Machine-learning estimates for known or invented materials (not simulated directly).

[ML-r2SCAN+rVV10 and r2SCAN] Cu2GaInTe4 [I-42m]: largest shear d = 1.78 pC/N